Compound & Functional & Density [g/cm³] \\
\hline
amorphous Al48Sr27Si25 oxide & an ML model of a learned potential & 3.19 \\
amorphous Sb78Ta22 oxynitride with 19% N & an ML model of a learned potential & 5.61 \\
amorphous B88La12 oxide & an ML model of a learned potential & 2.90 \\
glassy silicon yttrium lanthanum oxynitride (Y/(Si+Y+La) = 0.12, La/(Si+Y+La) = 0.05, N/(N+O) = 0.19) & an ML model of a learned potential & 2.99 \\
amorphous SiSrYO$_x$N$_y$ (Si:Sr:Y = 59:24:17, O:N = 88:12) & an ML model of a learned potential & 3.49 \\
amorphous As50Sb15Te27Se8 & an ML model of a learned potential & 5.29 \\
amorphous Sb61Ta24Ti15 oxynitride with 33% N & an ML model of a learned potential & 5.72 \\
amorphous Si$_{0.79}$Ta$_{0.21}$O$_{2.105}$ & an ML model of a learned potential & 3.22 \\
amorphous Al39La24Si21Mg16 oxide & an ML model of a learned potential & 3.82 \\
amorphous Ge38Sb17Se45 & an ML model of a learned potential & 4.92 \\
amorphous Ga$_{54}$Te$_{46}$ & an ML model of a learned potential & 5.03 \\
amorphous Si$_{0.59}$Al$_{0.32}$Ti$_{0.09}$O$_{1.84}$ & an ML model of a learned potential & 2.39 \\